Estimates, from a fitted model

For each compound: ML-estimated Debye temperature [kelvins]; ML-estimated highest optical phonon frequency [cm⁻¹]; ML-estimated volume per atom V₀ [Å³]; ML-estimated formation enthalpy [eV/at.]
As1 Pb1 | 166 86.9 25.8 -0.11
Zn5Cu4Sb4P2 | 274 306 19.79 -0.17
Zr5Co4O | 315 352 15.73 -0.8
In1 Ir1 Se1 | 246 238 19.83 -0.44
Cd2 Eu2 P3 | 256 276 24.1 -0.9
Ca1 Fe4 Ga12 | 356 293 15.96 -0.24
Nd₀.₉Ce₀.₁ | 150 129 34.0 -0.05
Fe1 K1 Si1 | 272 423 23.5 -0.10
Co1 Nd1 Sn5 | 245 208 23.6 -0.40
Hf0.77Bi0.23 | 169 186 22.5 -0.33
Au₀.₉Ru₀.₁ | 158 161 16.63 0.12
Ru1 Si2 | 600 488 13.81 -0.50
Ga1 Ge3 | 304 259 20.5 -0.01
FeP1.9Ge0.1 [Pnnm] | 711 495 13.02 -0.48
Al1 Mo1 Si1 | 591 449 14.27 -0.44
C1 Ge1 Ru2 | 384 646 12.14 -0.13
Hf1 Mo1 Sc1 Ta1 Ti1 | 221 276 19.30 -0.12
N7 W3 [I4̄3m] | 355 1084 12.87 -0.11
Au1 Pt2 | 219 174 15.58 0.05
Al1 O1 Tm1 [P6₃/mmc] | 398 495 15.77 -2.2
Na1 Sb2 | 175 186 30.8 -0.26
Ce3 Pt3 Si4 | 262 363 20.1 -1.1
P1 Si1 V1 | 685 473 13.40 -0.63
Au4 Si2 Sr1 [Cmmm] | 205 316 19.15 -0.42
Co2 O6 Zn3 | 458 621 10.02 -1.6
Eu1 P1 Zn3 | 283 245 19.25 -0.64
In1 Y3 | 228 167 29.0 -0.42
H8CPBr3O3 | 200 2950 13.81 -0.80
ZrCrSi | 475 392 15.79 -0.67
Ca₀.₆₁Sr₀.₃₉Pd₃P [I4₁md] | 229 342 17.19 -0.8
SrZnNiSb2 | 228 201 23.1 -0.60
Cu1 I10 Re3 | 109 236 35.9 -0.20